# ML estimates for real and hypothetical materials (not calculations)

ML-r²SCAN run on Ag1 Cu4 O12 V3 [C2/c] finished: estimated minimum direct band gap = 0.88 eV
ML-HSE run on O7 Os1 Sr3 [P3_112] finished: estimated minimum direct band gap = 2.13 eV
ML-r²SCAN run on Al2 Ca2 F10 Sr1 [P2_12_12_1] finished: estimated minimum direct band gap = 3.19 eV
ML-r²SCAN run on RbNa2F3 [Pmmn] finished: estimated minimum direct band gap = 6.89 eV
ML-HSE run on Ag3 K1 O1 Te1 [P-1] finished: estimated minimum direct band gap = 1.04 eV
ML-r²SCAN run on As1 F5 O1 Rb2 [I4mm] finished: estimated minimum direct band gap = 4.10 eV
ML-HSE run on C14H10ClV3O4 [P-1] finished: estimated minimum direct band gap = 2.83 eV
ML-r2SCAN+rVV10 run on Li4Hg2H12C8SeBr12 [P2_1/c] finished: estimated minimum direct band gap = 2.77 eV